formula & symmetry & system & theory & ionization energy [eV] \\
\hline
orthorhombic Mg2Ta2W3N8(001) & No. 63 & from the bulk band edges & ML-r2SCAN meta-GGA & 3.4 \\
trigonal CsCuS(0001) & No. 147 & from the bulk band edges & ML-r2SCAN meta-GGA & 2.2 \\